According to ML-DFT (r2SCAN), non-crystalline Mo₀.₅₆Co₀.₂₅Fe₀.₁₁B₀.₀₈ (remark: a learned potential made the glass) has a per-atom formation energy of 0.21 eV per atom.

According to ML-r²SCAN+rVV10, amorphous Ta75Sr25 oxynitride with 32% N (remark: a learned potential made the glass) has a per-atom formation energy of -2.55 eV per atom.

According to ML-r²SCAN+rVV10, Ge₀.₃₈As₀.₁₁Se₀.₅₁ glass (remark: a learned potential made the glass) has a per-atom formation energy of -0.12 eV per atom.

According to ML-DFT (r2SCAN), non-crystalline Co₀.₆₂Ni₀.₀₈Hf₀.₀₅B₀.₂₅ (remark: a learned potential made the glass) has a per-atom formation energy of -0.06 eV per atom.

According to ML-r²SCAN+rVV10, amorphous Al47Ga35Ni18 oxide (remark: a learned potential made the glass) has a per-atom formation energy of -2.56 eV per atom.

According to ML-r²SCAN+rVV10, Al₀.₇₉Hf₀.₁₅Nb₀.₀₆O₁.₆₃₅ glass (remark: a learned potential made the glass) has a per-atom formation energy of -3.29 eV per atom.

According to ML-r²SCAN+rVV10, amorphous Si44As7Te49 (remark: a learned potential made the glass) has a per-atom formation energy of 0.06 eV per atom.

At the ML-r²SCAN+rVV10 level, Zn₀.₅Al₀.₃₃In₀.₁₇O₁.₂₅ glass (remark: a learned potential made the glass) shows a per-atom formation energy of -2.18 eV per atom.